Surrogate-model predictions for materials that may not exist (not first-principles results)

the TiSi2–O-terminated diamond(111) interface was studied in ML-DFT-r2SCAN, where its γ_int equals -5.03 J m-2.